1. CuLa8Sb2 in C2/m: ML-DFT-r2SCAN resistivity times mean free path along best axis 25 ×10⁻¹⁶ Ω m²
2. YSbSe4 in Cm: ML-r²SCAN+rVV10 cohesive energy 3.9 eV/atom